K3AlGe4 (space group Pmmn), (100) surface, from the bulk band edges; ML-HSE06; ionization potential: 3.08 eV
Ra₅S₁₃Zr₄ (space group I4/mmm), (102) face, from the bulk band edges; ML-r²SCAN+rVV10; ionization potential: 5.03 eV
BeZn3Ru2Se6S2 (space group P21/m), (001) surface, from the bulk band edges; ML-r2SCAN; ionization potential: 5.45 eV
LaMg₂N₄Ta (space group Pmn2₁), (010) face, from the bulk band edges; ML-r2SCAN; ionization potential: 4.72 eV
thortveitite-type indium disilicate, (010) face, from the bulk band edges; ML-HSE06; ionization potential: 8.01 eV
PoS₂Y₂ (space group P-3m1), (01-11) face, from the bulk band edges; ML-HSE06; ionization potential: 5.27 eV
S₃₁Zn₃₂ (space group P-43m), (100) face, from the bulk band edges; ML-r²SCAN+rVV10; ionization potential: 5.68 eV
BeF₄Ra (space group P6₃cm), (10-10) face, from the bulk band edges; ML-r2SCAN; ionization potential: 8.57 eV
GeRe2O8 (space group C2/m), (11-1) surface, from the bulk band edges; ML-HSE06; ionization potential: 7.92 eV
Al₃La₅O₁₈Ti₃ (space group P-1), (112) face, from the bulk band edges; ML-HSE06; ionization potential: 7.28 eV
sodium phosphide (space group P6₃/mmc), (10-13) face, from the bulk band edges; ML-HSE06; ionization potential: 2.90 eV
Bi₂O₅Zr (space group P2), (100) face, from the bulk band edges; ML-HSE06; ionization potential: 5.98 eV
Dy₃Fe₄O₁₁Zn (space group P312), (0001) face, from the bulk band edges; ML-r²SCAN+U (remark: 4f levels left out); ionization potential: 4.55 eV
caesium tetrafluoroborate (space group Pnma), (100) face, from the bulk band edges; ML-r2SCAN; ionization potential: 9.00 eV
FeN₄Sr₃Y (space group P2₁/m), (001) face, from the bulk band edges; ML-HSE06; ionization potential: 2.51 eV
BaB2O4 (space group R3c), (11-20) surface, from the bulk band edges; ML-r2SCAN; ionization potential: 5.70 eV
C₆H₉BrN₂O₆P₂ (space group P-1), (01-1) face, from the bulk band edges; ML-r2SCAN; ionization potential: 6.67 eV
AgAlSiTe₄ (space group I-4), (102) face, from the bulk band edges; ML-r²SCAN+rVV10; ionization potential: 5.54 eV
As₂CuMn₂O₁₄S₂ (space group P-1), (111) face, from the bulk band edges; ML-HSE06; ionization potential: 8.86 eV
Be₃Ru (space group P2₁/c), (100) face, from the bulk band edges; ML-HSE06; ionization potential: 4.89 eV
Cl₇Cu₂Rb₃ (space group Ccce), (110) face, from the bulk band edges; ML-r²SCAN+rVV10; ionization potential: 6.23 eV
scandium sesquisulfide (space group R-3m), (01-12) face, from the bulk band edges; ML-HSE06; ionization potential: 6.49 eV
O₄Si₃ (space group P4₂/mbc), (110) face, from the bulk band edges; ML-HSE06; ionization potential: 5.86 eV
Ca₃Cl₈Mn (space group R-3m), (10-14) face, from the bulk band edges; ML-r²SCAN+rVV10; ionization potential: 7.05 eV
As₃PSn₂Zn₂ (space group C2), (100) face, from the bulk band edges; ML-r²SCAN+rVV10; ionization potential: 5.11 eV
Al₂GeTe (space group I-42d), (001) face, from the bulk band edges; ML-r²SCAN+rVV10; ionization potential: 5.22 eV
As₃CsO₈ (space group C2/c), (110) face, from the bulk band edges; ML-r2SCAN; ionization potential: 6.78 eV
O₆PbRa₂Th (space group R-3), (10-10) face, from the bulk band edges; ML-r2SCAN; ionization potential: 4.64 eV
FrOH·H2O (space group Amm2), (111) surface, from the bulk band edges; ML-HSE06; ionization potential: 5.72 eV
CuFe₄NiO₈ (space group C2/m), (110) face, from the bulk band edges; ML-HSE06; ionization potential: 6.40 eV
C₅H₁₂N₈O₈ (space group I-4), (101) face, from the bulk band edges; ML-HSE06; ionization potential: 7.57 eV
Bi₂IO₄Sc (space group P4/mmm), (203) face, from the bulk band edges; ML-HSE06; ionization potential: 6.09 eV